Output of a DFT surrogate for known or invented materials (not first-principles results)

interface of KTaO<sub>3</sub> with NaTa<sub>x</sub>Sb<sub>1−x</sub>O<sub>3</sub> (x = 0.5), pseudomorphic on NdScO<sub>3</sub>(001)
functional: an ML model of a dielectric-dependent hybrid+SOC
remark: this method failed a lab check
E<sub>c</sub>(second layer) - E<sub>c</sub>(first layer): 0.66 eV

interface of CaSnO<sub>3</sub> with CaHfO<sub>3</sub>, pseudomorphic on LaInO<sub>3</sub>(001)
functional: an ML model of a dielectric-dependent hybrid+SOC
remark: this method failed a lab check
E<sub>c</sub>(second layer) - E<sub>c</sub>(first layer): 2.50 eV

interface of NaSbO<sub>3</sub> with CaSnO<sub>3</sub>, pseudomorphic on SrSnO<sub>3</sub>(001)
functional: an ML model of a dielectric-dependent hybrid+SOC
remark: this method failed a lab check
E<sub>c</sub>(second layer) - E<sub>c</sub>(first layer): 1.65 eV

interface of β-(Al<sub>x</sub>In<sub>1−x</sub>)<sub>2</sub>O<sub>3</sub> (x = 0.75) with β-Al<sub>x</sub>In<sub>1−x</sub>GaO<sub>3</sub> (x = 0.5), pseudomorphic on β-Al<sub>0.25</sub>Ga<sub>1.75</sub>O<sub>3</sub>(001)
functional: an ML model of a dielectric-dependent hybrid+SOC
remark: this method failed a lab check
E<sub>c</sub>(second layer) - E<sub>c</sub>(first layer): -0.84 eV

interface of β-Al<sub>0.5</sub>In<sub>0.25</sub>Ga<sub>1.25</sub>O<sub>3</sub> with β-(Al<sub>x</sub>In<sub>1−x</sub>)<sub>2</sub>O<sub>3</sub> (x = 0.75), pseudomorphic on β-Al<sub>1.25</sub>In<sub>0.5</sub>Ga<sub>0.25</sub>O<sub>3</sub>(001)
functional: an ML model of a dielectric-dependent hybrid+SOC
remark: this method failed a lab check
E<sub>c</sub>(second layer) - E<sub>c</sub>(first layer): 0.60 eV

interface of β-(In<sub>x</sub>Ga<sub>1−x</sub>)<sub>2</sub>O<sub>3</sub> (x = 0.125) with β-AlGaO<sub>3</sub>, pseudomorphic on β-Al<sub>2</sub>O<sub>3</sub>(−201)
functional: an ML model of a dielectric-dependent hybrid+SOC
remark: this method failed a lab check
E<sub>c</sub>(second layer) - E<sub>c</sub>(first layer): 1.06 eV

interface of LaAl<sub>x</sub>In<sub>1−x</sub>O<sub>3</sub> (x = 0.5) with Ba<sub>x</sub>Pb<sub>1−x</sub>HfO<sub>3</sub> (x = 0.5), pseudomorphic on PbSnO<sub>3</sub>(001)
functional: an ML model of a dielectric-dependent hybrid+SOC
remark: this method failed a lab check
E<sub>c</sub>(second layer) - E<sub>c</sub>(first layer): -1.34 eV

β-Al1.5Ga0.5O3/β-Al0.25In0.25Ga1.5O3 on β-Al1.5In0.25Ga0.25O3(010)
functional: an ML model of a dielectric-dependent hybrid+SOC
remark: this method failed a lab check
E<sub>c</sub>(second layer) - E<sub>c</sub>(first layer): -1.58 eV

interface of BaTiO<sub>3</sub> with BaZr<sub>x</sub>Sn<sub>1−x</sub>O<sub>3</sub> (x = 0.75), pseudomorphic on PrScO<sub>3</sub>(001)
functional: an ML model of a dielectric-dependent hybrid+SOC
remark: this method failed a lab check
E<sub>c</sub>(second layer) - E<sub>c</sub>(first layer): 1.89 eV

interface of SrSnO<sub>3</sub> with Sr<sub>x</sub>Ca<sub>1−x</sub>ZrO<sub>3</sub> (x = 0.5), pseudomorphic on Ba<sub>0.5</sub>Sr<sub>0.5</sub>HfO<sub>3</sub>(001)
functional: an ML model of a dielectric-dependent hybrid+SOC
remark: this method failed a lab check
E<sub>c</sub>(second layer) - E<sub>c</sub>(first layer): 2.03 eV

SrZr0.75Ge0.25O3/SrZr0.75Ti0.25O3 on KTaO3(001)
functional: an ML model of a dielectric-dependent hybrid+SOC
remark: this method failed a lab check
E<sub>c</sub>(second layer) - E<sub>c</sub>(first layer): -1.18 eV

interface of PbZrO<sub>3</sub> with SrHfO<sub>3</sub>, pseudomorphic on PrScO<sub>3</sub>(001)
functional: an ML model of a dielectric-dependent hybrid+SOC
remark: this method failed a lab check
E<sub>c</sub>(second layer) - E<sub>c</sub>(first layer): 1.74 eV

KNbO3/CaZrO3 on LaScO3(001)
functional: an ML model of a dielectric-dependent hybrid+SOC
remark: this method failed a lab check
E<sub>c</sub>(second layer) - E<sub>c</sub>(first layer): 2.71 eV

interface of Na<sub>x</sub>Ag<sub>1−x</sub>NbO<sub>3</sub> (x = 0.5) with Sr<sub>0.5</sub>Pb<sub>0.5</sub>Hf<sub>0.75</sub>Sn<sub>0.25</sub>O<sub>3</sub>, pseudomorphic on KTaO<sub>3</sub>(001)
functional: an ML model of a dielectric-dependent hybrid+SOC
remark: this method failed a lab check
E<sub>c</sub>(second layer) - E<sub>c</sub>(first layer): 1.64 eV

interface of β-(Al<sub>x</sub>Ga<sub>1−x</sub>)<sub>2</sub>O<sub>3</sub> (x = 0.75) with β-Al<sub>0.5</sub>In<sub>0.25</sub>Ga<sub>1.25</sub>O<sub>3</sub>, pseudomorphic on β-Al<sub>0.5</sub>In<sub>0.5</sub>GaO<sub>3</sub>(−201)
functional: an ML model of a dielectric-dependent hybrid+SOC
remark: this method failed a lab check
E<sub>c</sub>(second layer) - E<sub>c</sub>(first layer): -0.82 eV

interface of SrZrO<sub>3</sub> with AgNbO<sub>3</sub>, pseudomorphic on SrHfO<sub>3</sub>(001)
functional: an ML model of a dielectric-dependent hybrid+SOC
remark: this method failed a lab check
E<sub>c</sub>(second layer) - E<sub>c</sub>(first layer): -2.43 eV